Surrogate-model predictions

- beta-Si3N4, Si–Lu complex (Si_N–Lu_Si): ML-estimated hybrid DFT (HSE06) binding energy Eb (energy cost of separating the pair) for neutral defects 3.59 eV
- GaN, H–Ni complex (H_i–Ni_Ga): ML-predicted hybrid DFT (HSE06) binding energy Eb (energy cost of separating the pair) for neutral defects 3.64 eV
- diamond (C), C–In complex (C_i–In_C): ML-predicted hybrid DFT (HSE06) binding energy Eb (energy cost of separating the pair) for (In_C–C_i)′ formed from In_C′ + C_i^{×} 2.05 eV
- ZnO, vacancy–Sr complex (V_Zn–Sr_Zn): surrogate hybrid DFT (HSE06) (remark: shallow levels aren't counted) acceptor level (0/-) above Ev 0.96 eV
- HfZrO4 (Pc), Ga on O's site next to Zn on Zr's site, an ordered alloy: ML-hybrid DFT (HSE06) binding energy Eb (energy cost of separating the pair) for neutral defects 5.77 eV
- alpha-Al2O3, Sc–Ge complex (Sc_Al–Ge_Al): estimated hybrid DFT (HSE06) (remark: shallow levels aren't counted) transition level (+/-) below Ec 2.58 eV
- InP, S–F complex (S_P–F_P): ML-predicted hybrid DFT (HSE06) (remark: shallow levels aren't counted) transition level (3+/+) above Ev 0.53 eV
- 3C-SiC (F-43m, No. 216), K–Se complex (K_i–Se_Si): ML-estimated hybrid DFT (HSE06) binding energy Eb (energy cost of separating the pair) for (Se_Si–K_i)^{•} formed from Se_Si^{•} + K_i^{•} + e⁻ 0.17 eV
- α-quartz SiO2 (P3221, No. 154), vacancy–Mg complex (V_Si–Mg_Si): ML-predicted hybrid DFT (HSE06) (remark: shallow levels aren't counted) transition level (2-/4-) below Ec 1.9 eV
- CdTe, interstitial Pt (Pt_i) diffusion, q = +2: ML-DFT (r2SCAN) migration barrier 0.69 eV
- hexagonal La2O3 (P-3m1, No. 164), Zn–Hf complex (Zn_La–Hf_La): surrogate hybrid DFT (HSE06) binding energy Eb (energy cost of separating the pair) for Fermi energy at the conduction band edge 0.29 eV
- rutile TiO2 (P42/mnm, No. 136), complex formed by a vanadium interstitial and a N atom occupying an O lattice site: ML-predicted hybrid DFT (HSE06) binding energy Eb (energy cost of separating the pair) for (N_O–vanadium_i)′ formed from N_O′ + vanadium_i^{×} 0.24 eV
- cubic Y2O3 (Ia-3, No. 206), C–N complex (C_i–N_O): ML-predicted hybrid DFT (HSE06) (remark: shallow levels aren't counted) transition level (3+/+) above Ev 2.72 eV
- c-In2O3, Mg–Br complex (Mg_In–Br_O): ML-estimated hybrid DFT (HSE06) binding energy Eb (energy cost of separating the pair) for (Br_O–Mg_In)^{••} formed from Br_O^{•} + Mg_In^{•} 1.44 eV
- tetragonal SrTiO3 (I4/mcm), C on Sr's site next to Re on Sr's site: surrogate hybrid DFT (HSE06) (remark: shallow levels aren't counted) double acceptor level (-/2-) below Ec 0.2 eV
- monoclinic HfO2 (P21/c, No. 14), O–Na complex (O_Hf–Na_Hf): ML-hybrid DFT (HSE06) binding energy Eb (energy cost of separating the pair) for (Na_Hf–O_Hf)^{×} formed from Na_Hf′ + O_Hf^{•} 1.68 eV